{"compound": "orthorhombic Ba₂ZnBi₂ (010)/monoclinic ScTaO₄ (010) heterostructure", "method": "ML-r2SCAN+rVV10 with HSE06 band edges", "E_c(Ba₂ZnBi₂) - E_c(ScTaO₄) [eV]": -0.8}